Estimates for ideal, clean interfaces

Cmcm NiB(010) on Pnma Ir3Si4(100) by estimated r²SCAN+rVV10 => work of separation 2.86 J/m²
I4/mcm CuAl2(211) on P63/mmc Cr2AlC(0001) by estimated r²SCAN+rVV10 => work of separation 4.46 J/m²
Hf₃Ge₂(110) on a SrZnO₂(100) substrate by estimated r²SCAN+rVV10 (remark: this method failed a lab check: work of separation) => work of separation 2.27 J/m²
Pm-3m TmIn3(100) on Immm Rb2PtS2(001) by estimated r²SCAN+rVV10 (remark: this method failed a lab check: work of separation) => work of separation 0.48 J/m²
I4/mcm Co2B(101) on Fm-3m AgCl(100) by estimated r²SCAN+rVV10 (remark: this method failed a lab check: work of separation) => work of separation 1.58 J/m²
ScAs(100) on a LiBr(100) substrate by estimated r²SCAN+rVV10 (remark: this method failed a lab check: work of separation) => work of separation 0.8 J/m²
Cu₃Sn(001) on a Hf(0001) substrate by estimated r²SCAN+rVV10 => work of separation 3.38 J/m²
Ca₂Si(001) on a BaSnF₆(011̄2) substrate by estimated r²SCAN+rVV10 => work of separation 1.31 J/m²
AlP(110) on a tetragonal PbTiO₃(100) substrate by estimated r²SCAN+rVV10 => work of separation 1.08 J/m²
I4/mcm CuAl2(110) on P-6m2 WN(0001) by estimated r²SCAN+rVV10 => work of separation 5.05 J/m²
Cd(0001)/B-terminated ScB₂(0001) by estimated r²SCAN+rVV10 (remark: this method has passed no lab check, and failed one on pairs that react) => work of separation 2.15 J/m²
V(110) on TaN(110) (rock salt structure) by estimated r²SCAN+rVV10 (remark: this method has passed no lab check, and failed one on pairs that react) => work of separation 4.94 J/m²
Fm-3m Cu(100) on Pnnm PtGe2(010) by estimated r²SCAN+rVV10 => work of separation 2.67 J/m²
I41/amd TaBO4(100) on Fm-3m AgBr(110) by estimated r²SCAN+rVV10 => work of separation 1.09 J/m²
P63/mmc Ti2InN(0001) on Cmcm ZrTe5(010) by estimated r²SCAN+rVV10 => work of separation 2.23 J/m²
TaMoN(001) on a LiAlSi(100) substrate by estimated r²SCAN+rVV10 (remark: this method failed a lab check: work of separation) => work of separation 1.66 J/m²
Hf(0001) on a Ga₂S₃(010) substrate by estimated r²SCAN+rVV10 (remark: this method failed a lab check: work of separation) => work of separation 2.47 J/m²
Pm-3m MgAu(110) on P-421m AgYTe2(101) by estimated r²SCAN+rVV10 (remark: this method failed a lab check: work of separation) => work of separation 0.93 J/m²
Hf₂S(101̄2) on a monoclinic ZrO₂(111̄) substrate by estimated r²SCAN+rVV10 (remark: this method failed a lab check: work of separation) => work of separation 2.22 J/m²
NaNO₃(101̄1) on an YTaO₄(001) substrate by estimated r²SCAN+rVV10 => work of separation 0.65 J/m²
ScSb(100) on a Pb₂OClF(010) substrate by estimated r²SCAN+rVV10 (remark: this method failed a lab check: work of separation) => work of separation 0.57 J/m²
P-62m Pd2Ge(11-21) on F-43m TbNiSb(110) by estimated r²SCAN+rVV10 (remark: this method failed a lab check: work of separation) => work of separation 2.15 J/m²
Sb₂Te(0001) on a hexagonal CdSe(0001)B substrate by estimated r²SCAN+rVV10 (remark: this method failed a lab check: work of separation) => work of separation 0.41 J/m²
Cu₂HgSiSe₄(010) on a Cu₂MgSiSe₄(010) substrate by estimated r²SCAN+rVV10 => work of separation 0.66 J/m²
La₄Ti₃O₁₂(0001) on a WS₂(0001) substrate by estimated r²SCAN+rVV10 => work of separation 0.53 J/m²
Cr₂AlC(0001) on an AgInSe₂(110) substrate by estimated r²SCAN+rVV10 (remark: this method failed a lab check: work of separation) => work of separation 2.53 J/m²
Hf₂Ge(101) on a TaN(101̄0) [P6̄m2] substrate by estimated r²SCAN+rVV10 => work of separation 2.34 J/m²
Cr₅B₃(112) on a ZnO(101̄0) substrate by estimated r²SCAN+rVV10 (remark: this method failed a lab check: work of separation) => work of separation 2.45 J/m²
Nb₂AlC(0001) on an YRh₂(100) substrate by estimated r²SCAN+rVV10 => work of separation 4.36 J/m²
Fm-3m Ag(111) on Aea2 Si2CN4(100) by estimated r²SCAN+rVV10 (remark: this method failed a lab check: work of separation) => work of separation 0.86 J/m²
I41md NbP(103) on I41md TaP(001) by estimated r²SCAN+rVV10 => work of separation 4.26 J/m²
P4/mmm CuAu(001) on Ccce AuSn4(010) by estimated r²SCAN+rVV10 => work of separation 2.3 J/m²